Properties predicted by machine learning (not first-principles results)

ML-r²SCAN+rVV10 with HSE06 band edges gives an YCu₅ (0001)/Gd₂O₃ (110) Schottky contact (remark: this method failed a lab check; 4f levels left out) a Φ_Bn of 1.38 eV.
ML-r²SCAN+rVV10 gives amorphous Ge30Se50S20 (remark: a learned potential made the glass) an energy of formation ΔE_f of -0.20 eV/atom.
ML-r²SCAN+U predicts that Ce₂AcNpO₈ (Pmmm) has a m_h* of 5.0 m_0.
ML-r2SCAN predicts that a (11-3) slab of Lu₂Ti₂N₃ (C2/m) has a work function Φ of 2.98 eV.
ML-r2SCAN predicts that a (210) slab of HfNi₃ (Pm-3m) has a work function Φ of 4.29 eV.
ML-r²SCAN+rVV10 with HSE06 band edges predicts that a PrMg₂ (111)/SrTe (100) Schottky contact (remark: this method failed a lab check; 4f levels left out) has a Φ_Bn of 0.22 eV.
ML-r2SCAN predicts that the (110) surface of RbGaSe3 (P21/c) has an ionization potential (IP) of 4.57 eV.
ML-HSE06 gives CsYMo₂O₈ (P-3m1) a predicted band gap E_g of 5.59 eV.
ML-r2SCAN predicts that the (001) surface of LaEr2Cu3O6 (C2/m) has an E_surf of 1.01 J m⁻².
ML-r2SCAN predicts that Mn₂CoPt (Pmm2) has a formation energy from the elements of -0.35 eV/atom.
ML-r²SCAN+rVV10 gives monolayer WSSe (S side down) in contact with Os (10-10) an unrelaxed work of adhesion of 1.57 J m⁻².
ML-r²SCAN+rVV10 predicts that KMoO3(OH) (P212121) has a bulk modulus K of 27.3 GPa.
ML-r²SCAN with hybrid band edges predicts that a Dy₂Zn₂O₅/Si₃Ge stack (remark: a learned potential made the glass; this method failed a lab check; 4f levels left out) has a conduction band offset (Dy₂Zn₂O₅ minus Si₃Ge) of 0.74 eV.
ML-r2SCAN predicts that a Pd₃Sn contact on Si (001) has an interfacial energy of -0.02 J m⁻².
ML-PBEsol gives AgSr₂AlTe₄ (I-42m) a predicted band gap E_g of 1.21 eV.
ML-r²SCAN+rVV10 with HSE06 band edges gives N on Se's site in In2Se3 (Cc) (remark: further charges may be stable) a charge-state transition level (0/−) referenced to the VBM of 0.38 eV.
ML-HSE06+SOC gives the junction between InₓGa₁₋ₓP (x = 0.125) and AlP₁₋ₓSbₓ (x = 0.125), strained to Ge (110) (remark: this method failed a lab check) a ΔE_c (AlP₀.₈₇₅Sb₀.₁₂₅ relative to In₀.₁₂₅Ga₀.₈₇₅P) of -0.31 eV.
ML-HSE06+SOC gives MgS/In0.8125Al0.1875As0.9375P0.0625 on InP(001) (remark: this method failed a lab check) a ΔE_v (MgS relative to In₀.₈₁₂₅Al₀.₁₈₇₅As₀.₉₃₇₅P₀.₀₆₂₅) of -2.18 eV.
ML-r²SCAN+rVV10 gives BaMgPb11 (C2/m) a predicted band gap E_g of 0.00 eV.
ML-r²SCAN+rVV10 gives the V_Se⁰ defect in Cs₂PbCe₂Se₆ (C2/m) (in the selenium-rich limit) an E_form of 2.13 eV.
ML-r²SCAN+rVV10 predicts that the Ni₃Ge (100)/BeS (100) interface (remark: this method failed a lab check) has a separation work of 2.39 J m⁻².
ML-r²SCAN+rVV10 with HSE06 band edges gives NiAl (110) on top of anatase-type TiO₂ (101) a Φ_Bn of 0.10 eV.
ML-PBEsol gives Sc₃P₂Ta (Immm) a formation energy from the elements of -1.08 eV/atom.
ML-r²SCAN+rVV10 predicts that Sr (001) on top of V-ended V₃Si (111) (remark: this method failed a lab check) has an ideal work of separation (W_sep) of 1.70 J m⁻².